Estimated by a model fitted to DFT

ML-estimated r2SCAN+rVV10 predicts that a hexagonal NiSb(0001)/cubic Mo₃Si(100) junction has a work of separation of 4.38 J/m².

ML-estimated r2SCAN+rVV10 gives a hexagonal Ti(10-10)/hexagonal MoTe₂(0001) junction (remark: this method failed a lab check: work of separation) a work of separation of 1.6 J/m².

ML-estimated r2SCAN+rVV10 gives a fcc Pd(110)/orthorhombic Y₃Ge₅(011) junction a work of separation of 3.95 J/m².

ML-estimated r2SCAN+rVV10 gives Pd(111) in contact with CaMoO₄(001) (scheelite type) (remark: this method failed a lab check: a work of adhesion's change between two substrates) a work of separation of 0.76 J/m².

ML-estimated r2SCAN+rVV10 gives Fm-3m Pt(111) on Fddd RuGa2(001) (remark: this method failed a lab check: work of separation) a work of separation of 4.25 J/m².

ML-estimated r2SCAN+rVV10 predicts that a cubic SrHg(100)/orthorhombic Sr₂Nb₂O₇(010) junction (remark: this method failed a lab check: work of separation) has a work of separation of 1.55 J/m².

ML-estimated r2SCAN+rVV10 predicts that an orthorhombic NiSi(111)/emplectite BiCuS₂(001) junction (remark: this method failed a lab check: work of separation) has a work of separation of 1.69 J/m².

ML-estimated r2SCAN+rVV10 gives an anti-ThCr2Si2-type Gd₂BiO₂(101)/cubic K₂O(111) junction (remark: this method failed a lab check: work of separation) a work of separation of 1.25 J/m².

ML-estimated r2SCAN+rVV10 predicts that Pmn21 Ag3AsS4(010) on Fm-3m SnTe(111) has a work of separation of 0.36 J/m².

ML-estimated r2SCAN+rVV10 gives a tetragonal BaTiO₃(110)/orthorhombic SrZrO₃(001) junction a work of separation of 2.84 J/m².

ML-estimated r2SCAN+rVV10 gives a trigonal Sb₂Te(0001)/rhombohedral Ca₂PI(0001) junction (remark: this method failed a lab check: work of separation) a work of separation of 0.18 J/m².

ML-estimated r2SCAN+rVV10 predicts that Pnma Ca3SiO(110) on P-3m1 Pr2O3(0001) has a work of separation of 0.96 J/m².

ML-estimated r2SCAN+rVV10 gives a hexagonal PdTe(0001)/monoclinic NbSb₂(10-1) junction a work of separation of 1.42 J/m².

ML-estimated r2SCAN+rVV10 gives a cubic SnTe(111)/orthorhombic YCuS₂(001) junction a work of separation of 0.38 J/m².

ML-estimated r2SCAN+rVV10 predicts that a B2 HoRh(110)/hexagonal Pt₂Si₃(0001) junction has a work of separation of 3.25 J/m².

ML-estimated r2SCAN+rVV10 gives an AlB2-type YSi₂(10-11)/fcc Cu(111) junction a work of separation of 2.37 J/m².

ML-estimated r2SCAN+rVV10 gives Bi(0001) in contact with Hf-terminated HfB₂(0001) (aluminium diboride type) (remark: this method has passed no lab check, and failed one on pairs that react) a work of separation of 1.68 J/m².

ML-estimated r2SCAN+rVV10 predicts that Pnma NdScO3(100) on R-3 CaSnO3(10-14) has a work of separation of 2.26 J/m².

ML-estimated r2SCAN+rVV10 gives a bcc K(100)/monoclinic HfTe₃(001) junction a work of separation of 1.03 J/m².

ML-estimated r2SCAN+rVV10 gives a tetragonal TiAl₃(101)/hexagonal PbI₂(0001) junction (remark: this method failed a lab check: work of separation) a work of separation of 0.63 J/m².

ML-estimated r2SCAN+rVV10 gives a tetragonal TiAl(101)/monoclinic AlGa₃N₄(010) [wurtzite (11-20)] junction (remark: this method failed a lab check: work of separation) a work of separation of 2.64 J/m².

ML-estimated r2SCAN+rVV10 gives P-62m TaN(11-20) on P42/mnm MnO2(100) (remark: this method failed a lab check: work of separation) a work of separation of 2.3 J/m².

ML-estimated r2SCAN+rVV10 gives P63/mmc Ti3AlC2(0001) on P42/mnm RuO2(101) a work of separation of 5.6 J/m².

ML-estimated r2SCAN+rVV10 gives Pm-3m LuPd(110) on P6/mmm YCu5(10-10) a work of separation of 2.88 J/m².